These calculated values have been blurred a little, so none is exact.

Question: For PdSb2 in contact with 3C-SiC(001) (remark: this method failed its lab check), what is the n-SBH in approximate r2SCAN with HSE06 band edges? Answer: 0.5 eV.
The short answer is that the approximate r2SCAN+rVV10 with HSE06 band edges n-SBH for a Ta(110)/Zn2SiO4(21-31) Schottky contact (remark: this method failed a lab check: a barrier's change between two metals on one substrate) is 0.2 eV.
Within the approximate r2SCAN+rVV10 with HSE06 band edges approximation, the n-SBH for Pnma Ir3Si4(100) on Pm-3m TlBr(100) (remark: this method failed a lab check: a barrier's change between two metals on one substrate) takes the value about 0.09 eV.
Estimated n-SBH for TiGe2 on ZnTe(001) (remark: this method failed a lab check: a barrier's change between two contacts on one III–V crystal; this method failed a lab check: a barrier's change between two nitrides or other such compounds on Si or Ge) (approximate r2SCAN with HSE06 band edges): about 1.5 eV.
With exchange and correlation described by approximate r2SCAN with HSE06 band edges, the n-SBH for YZn12 in contact with AlP(001) (remark: this method failed its lab check) is 0.41 eV.
Note that the approximate r2SCAN+rVV10 with HSE06 band edges n-SBH for Co(0001) on top of diamond-structured C(001) is 4.14 eV.
Result for Pt2Sn3 in contact with ZnS(001) (remark: this method failed its lab check), approximate r2SCAN with HSE06 band edges level, n-SBH: 1.6 eV.
At the approximate r2SCAN with HSE06 band edges level, the n-SBH for Re2P in contact with Si(111) (remark: this method failed its lab check) is about 0.20 eV.
The approximate r2SCAN+rVV10 with HSE06 band edges data give the n-SBH for Fd-3m TiW(110) [bcc (110)] on I4/mmm La2O2Te(103) (remark: this method failed a lab check: a barrier's change between two metals on one substrate) as 0.8 eV.
The approximate r2SCAN with HSE06 band edges prediction for the n-SBH of ErGa3 in contact with 6H-SiC(000-1) (remark: this method failed its lab check; 4f levels left out) is about 1.6 eV.
The predicted n-SBH for ZrSi2 in contact with CdSe(0001) (remark: this method failed a lab check: a barrier's change between two contacts on one III–V crystal; this method failed a lab check: a barrier's change between two nitrides or other such compounds on Si or Ge), using approximate r2SCAN with HSE06 band edges, is -0.7 eV.
Note that the approximate r2SCAN+rVV10 with HSE06 band edges n-SBH for a Mo3B2(100)/CaSnF6(01-12) Schottky contact (remark: this method failed a lab check: a barrier's change between two metals on one substrate) is 0.55 eV.
Here the n-SBH for IrSi on Si(001) (remark: this method failed its lab check) is given by approximate r2SCAN with HSE06 band edges as 0.8 eV.
Our approximate r2SCAN+rVV10 with HSE06 band edges estimate of the n-SBH for Rh(111) on top of anatase-structured TiO2(101) is about 0.66 eV.
